Surrogate-model predictions

Within ML-estimated DFT-HSE06, S on Ge's site next to Ti on Ge's site in diamond-cubic Ge (Fd-3m) (remark: shallow levels aren't counted) is found to have a (2+/+) CTL below the CBM of 0.55 eV.
A nearest-neighbor As_Si–Cuᵢ pair in alpha-quartz silica was studied in surrogate DFT-HSE06 (remark: shallow levels aren't counted), where its (2+/+) CTL below the CBM equals 5.53 eV.
A nearest-neighbor As_Hf–V_O pair in monoclinic hafnium oxide was studied in ML-DFT-HSE06 (remark: shallow levels aren't counted), where its (3+/+) CTL below the CBM equals 3.15 eV.
A nearest-neighbor Li_Ga–Gaᵢ pair in monoclinic gallium oxide was studied in ML-estimated DFT-HSE06 (remark: shallow levels aren't counted), where its (2+/+) CTL below the CBM equals 3.46 eV.